Machine-learning estimates, not calculations

HfO2 (Pca21), C on O's site next to W on Hf's site by ML-hybrid DFT (HSE06) (remark: shallow levels aren't counted) -> (6−/8−) charge transition level above the VBM 6.02 eV
silicon, silicon-sodium pair (Si_i–Na_i) by estimated hybrid DFT (HSE06) -> association energy (Na_i^+ + Si_i^2+ → (Na_i–Si_i)^3+, positive if bound) -0.43 eV
rutile stannic oxide (No. 136), tantalum-arsenic pair (Ta_Sn–As_O) by ML-estimated hybrid DFT (HSE06) -> association energy (As_O^0 + Ta_Sn^+ → (As_O–Ta_Sn)^+, positive if bound) 0.19 eV
monoclinic HZO (No. 7), lanthanum-silver pair (La_Hf–Ag_Zr), compositionally ordered alloy by estimated hybrid DFT (HSE06) -> association energy (Ag_Zr^- + La_Hf^- → (Ag_Zr–La_Hf)^2-, positive if bound) 0.42 eV
indium(III) phosphide, lanthanum-lanthanum pair (La_In–La_In) by surrogate hybrid DFT (HSE06) -> association energy (La_In^0 + La_In^0 → (La_In–La_In)^0, positive if bound) -0.07 eV
gallium(III) arsenide, vacancy-assisted diffusion of substitutional carbon on arsenic sites, charge state +2 by ML-DFT (r2SCAN) -> migration barrier 2.26 eV
α-quartz GeO2 (P3121), Al on Ge's site next to interstitial Co by ML-estimated hybrid DFT (HSE06) -> association energy (Al_Ge^- + Co_i^+ → (Al_Ge–Co_i)^0, positive if bound) 1.07 eV
monoclinic zirconium dioxide (No. 14), diffusion of interstitial carbon, charge state 0 by ML-estimated hybrid DFT (HSE06) -> migration barrier 2.06 eV
hexagonal boron nitride, potassium-fluorine pair (K_B–F_N) by ML-predicted hybrid DFT (HSE06) (remark: shallow levels aren't counted) -> (−/2−) charge transition level above the VBM 4.85 eV
alpha-quartz silicon dioxide, nitrogen-gallium pair (N_i–Ga_Si) by ML-hybrid DFT (HSE06) -> association energy (neutral pair from neutral constituents, positive if bound) 3.05 eV
alpha-SnO (P4/nmm), As on Sn's site next to F on O's site by ML-hybrid DFT (HSE06) (remark: shallow levels aren't counted) -> (2+/0) charge transition level above the VBM 0.19 eV
hexagonal lanthana (No. 164), magnesium-copper pair (Mg_La–Cu_La) by ML-predicted hybrid DFT (HSE06) (remark: shallow levels aren't counted) -> (+/0) charge transition level above the VBM 0.95 eV
α-Al2O3 (R-3c), vacancy of Al next to a vacancy of Al by surrogate hybrid DFT (HSE06) (remark: shallow levels aren't counted) -> (5−/6−) charge transition level above the VBM 2.99 eV
magnesia, complex of vanadium at an interstitial site and magnesium-site copper by surrogate hybrid DFT (HSE06) -> association energy (Cu_Mg^0 + vanadium_i^3+ → (Cu_Mg–vanadium_i)^3+, positive if bound) 0.58 eV
beta-gallium(III) oxide (No. 12), carbon-boron pair (C_i–B_Ga) by surrogate hybrid DFT (HSE06) -> association energy (neutral pair from neutral constituents, positive if bound) 1.2 eV
germanium, vacancy-assisted diffusion of substitutional ruthenium on germanium sites, charge state +2 by surrogate DFT (r2SCAN) -> migration barrier 1.65 eV
zinc(II) oxide, vacancy-assisted diffusion of substitutional lanthanum on zinc sites, charge state -1 by ML-predicted hybrid DFT (HSE06) -> migration barrier 1.64 eV
HfSiO4 (I41/amd), Mn on Hf's site next to Y on Si's site by ML-estimated hybrid DFT (HSE06) -> association energy (Mn_Hf^- + Y_Si^- → (Mn_Hf–Y_Si)^2-, positive if bound) 0.26 eV
gallium(III) phosphide, vacancy-vacancy pair (V_P–V_P) by ML-hybrid DFT (HSE06) (remark: shallow levels aren't counted) -> (2+/0) charge transition level above the VBM 0.69 eV
beta-silicon nitride, gallium-beryllium pair (Ga_N–Be_Si) by ML-predicted hybrid DFT (HSE06) (remark: shallow levels aren't counted) -> (3+/2+) charge transition level above the VBM 0.44 eV
bixbyite indium(III) oxide (No. 206), diffusion of interstitial iodine, charge state +1 by ML-DFT (r2SCAN) -> migration barrier 1.2 eV
zinc-blende ZnS (No. 216), chlorine-titanium pair (Cl_i–Ti_Zn) by estimated hybrid DFT (HSE06) (remark: shallow levels aren't counted) -> (2+/+) charge transition level above the VBM 0.15 eV
cubic Sc2O3 (Ia-3), F on O's site next to Ga on Sc's site by ML-predicted hybrid DFT (HSE06) (remark: shallow levels aren't counted) -> (+/−) charge transition level above the VBM 4.83 eV
zinc(II) selenide, lithium-lithium pair (Li_Zn–Li_Zn) by ML-predicted hybrid DFT (HSE06) -> association energy (Li_Zn^- + Li_Zn^- → (Li_Zn–Li_Zn)^2-, positive if bound) -0.43 eV